Estimates, from a fitted model

# ML-estimated static dielectric constant; ML-estimated rigidity modulus [GPa]; ML-estimated heat conductivity [W/(cm K)]
SrHfGe2O7 is 11.2, 47.7, 0.0255
Ba1.6Ca0.4HoNbCe0.018O6.04 is 39.6, 80, 0.0209
Ca2RhTaS6 is 20.8, 37.7, 0.0165
Ta2Zn4Cu2O11 is 16.8, 62, 0.0292
Ca2ZrRuGe2O10 is 17.9, 46.0, 0.0193
ErLuO3 is 17.6, 79, 0.0353
Eu3Mg7SiAs6P2 is 15.7, 33.6, 0.0227
GdCoO3 is 18.2, 93, 0.056
HZr2(PO4)3 is 9.0, 43.3, 0.0421
SmTa5SiO16 is 35.3, 65, 0.0192
MgNiO2 is 9.9, 109, 0.218
Sc0.995Eu0.005SbO4 is 14.9, 100, 0.256
copper(II) iodide is 7.9, 8.8, 0.0148
SrNd1.95Tb0.05NiO5 is 22.1, 66, 0.0226
Hf0.46Ga0.46Se is 25.7, 24.5, 0.0291
CaGePdO4 is 9.3, 50.1, 0.0416